A fitted model's guesses for materials that may not exist:

Calculations on a neutral C vacancy in Zr3AlC4 [Pm-3m] (C-rich) with ML-r2SCAN meta-GGA yield a formation energy of -0.69 eV.
With ML-r2SCAN+rVV10, we obtain for a neutral Se-site vacancy (VSe) in LaYCdSe4 (lanthanum yttrium cadmium selenide) [Imma, no. 74] (Se-rich regime) a formation energy of 3.24 eV.
Calculations on a neutral O-site vacancy (VO) in MgCuP2O7 [C2, no. 5] (O-rich regime) with ML-r2SCAN meta-GGA yield a formation energy of 3.83 eV.
Calculations on a neutral Cu-site vacancy (VCu) in Al2CuSbO6 [P-1, no. 2] (Cu-rich regime) with ML-r2SCAN meta-GGA yield a formation energy of 0.10 eV.
Calculations on a neutral Pd-site vacancy (VPd) in Pd5Sc2 intermetallic [Ibam, no. 72] (Pd-rich regime) with ML-r2SCAN meta-GGA yield a formation energy of 1.37 eV.
With ML-r2SCAN meta-GGA, we obtain for a neutral Co-site vacancy (v_Co) in Mg2Nb2V3Co3 intermetallic [P2, no. 3] (Co-rich regime) a formation energy of 1.91 eV.
With ML-r2SCAN meta-GGA, we obtain for a neutral S-site vacancy (v_S) in V2OS3 [P-6m2, no. 187] (S-rich regime) a formation energy of 1.48 eV.
Calculations on a neutral N-site vacancy (VN) in Hf2YK2O2N3 [R-3m, no. 166] (N-rich regime) with ML-r2SCAN meta-GGA yield a formation energy of 4.61 eV.
With ML-r2SCAN meta-GGA, we obtain for a neutral O-site vacancy (VO) in NaPrO2 (sodium praseodymium oxide) [I41/amd, no. 141] (O-rich regime) a formation energy of 6.65 eV.
Calculations on a neutral O-site vacancy (VO) in CaBeO2 (calcium beryllium oxide) [I-42d, no. 122] (O-rich regime) with ML-r2SCAN meta-GGA yield a formation energy of 6.98 eV.
With ML-r2SCAN meta-GGA, we obtain for a neutral Fe-site vacancy (VFe) in FeZn12 intermetallic [Im-3, no. 204] (Fe-rich regime) a formation energy of 0.78 eV.
With ML-r2SCAN meta-GGA, we obtain for a neutral Si-site vacancy (v_Si) in V12PdSi3 (vanadium palladium silicide) [Pmmm, no. 47] (Si-rich regime) a formation energy of 4.47 eV.